Estimated by a model fitted to DFT

Within ML-estimated r2SCAN+rVV10, the Fm-3m PrH2(110)/Cmcm TaB(001) interface is found to have an interface separation energy of 2.4 J m⁻².

Within ML-estimated r2SCAN+rVV10, P42/mnm CrO2(110) on I-42d AgGaSe2(101) (remark: this method failed a lab check: work of separation) is found to have an interface separation energy of 1.1 J m⁻².

the Fm-3m HfB12(111)/Fd-3m YIr2(111) interface was studied in ML-estimated r2SCAN+rVV10, where its interface separation energy equals 5.6 J m⁻².

the Ima2 Ca2Ga2O5(010)/P2_1/c Sr2B2O5(101) interface was studied in ML-estimated r2SCAN+rVV10, where its interface separation energy equals 1 J m⁻².

the Pm-3m TmMg(100)/Pm-3m MgAu(100) interface was studied in ML-estimated r2SCAN+rVV10, where its interface separation energy equals 3 J m⁻².

the Fd-3m YRh2(110)/I4/mcm Ba3SiO5(112) interface was studied in ML-estimated r2SCAN+rVV10 (remark: this method failed a lab check: work of separation), where its interface separation energy equals 1.5 J m⁻².

Within ML-estimated r2SCAN+rVV10, P63/mmc Ti(10-11) on R-3m RbLaO2(10-14) (remark: this method failed a lab check: work of separation) is found to have an interface separation energy of 1.5 J m⁻².

the Fm-3m CoSi2(110)/I4/mcm W2B(001) interface was studied in ML-estimated r2SCAN+rVV10, where its interface separation energy equals 5 J m⁻².

the P6_3/mcm Hf5Si3(10-10)/Pna2_1 BiInO3(110) interface was studied in ML-estimated r2SCAN+rVV10 (remark: this method failed a lab check: work of separation), where its interface separation energy equals 3 J m⁻².

the R-3m HgIn(01-12)/Fm-3m Co2MnSn(111) interface was studied in ML-estimated r2SCAN+rVV10, where its interface separation energy equals 2.6 J m⁻².

Within ML-estimated r2SCAN+rVV10, the Fm-3m Au(110)/R-3m LaCuO2(11-20) interface (remark: this method failed a lab check: work of separation) is found to have an interface separation energy of 1 J m⁻².

the Cmcm ScSi(010)/C2/m Hf2Te(001) interface was studied in ML-estimated r2SCAN+rVV10, where its interface separation energy equals 1.7 J m⁻².

Within ML-estimated r2SCAN+rVV10, the I4/mmm Ba2HfS4(001)/R-3c ScBO3(10-14) interface is found to have an interface separation energy of 0.8 J m⁻².

Within ML-estimated r2SCAN+rVV10, the Pmn2_1 TaIrTe4(001)/R-3m RbNdS2(0001) interface (remark: this method failed a lab check: work of separation) is found to have an interface separation energy of 0.3 J m⁻².

Fm-3m Ag(110) on R-3m NaInS2(10-14) was studied in ML-estimated r2SCAN+rVV10 (remark: this method failed a lab check: work of separation), where its interface separation energy equals 0.9 J m⁻².

Within ML-estimated r2SCAN+rVV10, the I4_1/amd Zr9S2(101)/P-31m Ta2N(10-10) interface is found to have an interface separation energy of 4.3 J m⁻².

the I-42d ZnSiAs2(110)/Fm-3m CaF2(110) interface was studied in ML-estimated r2SCAN+rVV10, where its interface separation energy equals 0.8 J m⁻².

Within ML-estimated r2SCAN+rVV10, the Pmmn Ag3Sn(021)/P6_3/mmc AgAlO2(11-20) interface (remark: this method failed a lab check: work of separation) is found to have an interface separation energy of 1 J m⁻².

the F-43m ZnSe(110)/I4/mmm OsAl2(001) interface was studied in ML-estimated r2SCAN+rVV10, where its interface separation energy equals 1.1 J m⁻².

Within ML-estimated r2SCAN+rVV10, the R-3m PdCoO2(0001)/I4_1/amd ThCl4(100) interface (remark: this method failed a lab check: work of separation) is found to have an interface separation energy of 0.7 J m⁻².

the P4/mmm CoPt(001)/R-3m Sb2Te3(0001) interface was studied in ML-estimated r2SCAN+rVV10 (remark: this method failed a lab check: work of separation), where its interface separation energy equals 2.2 J m⁻².

Within ML-estimated r2SCAN+rVV10, P63/mmc PtSn(10-11) on Pmn21 Cu2CdSiSe4(010) (remark: this method failed a lab check: work of separation) is found to have an interface separation energy of 1.2 J m⁻².

the Fd-3m LaPt2(100)/F-43m ZnTe(100) interface was studied in ML-estimated r2SCAN+rVV10 (remark: this method failed a lab check: work of separation), where its interface separation energy equals 1.8 J m⁻².

the Pn-3m SiC2N4(110)/Pm-3m Ca3BiN(110) interface was studied in ML-estimated r2SCAN+rVV10, where its interface separation energy equals 1.1 J m⁻².